Estimates, from a fitted model

compound | ML-estimated work function [electron volts]
HSn2Ag2BrS2N2, 5.2
Zn0.94Co0.06O2, 5.7
Zn0.9Sn1.1N2, 4.8
HfPdP, 4.2
CuCSO, 5.3
InCuSN, 4.9
AlSiTe, 5.0
Gd0.86Y0.14PtSn, 3.7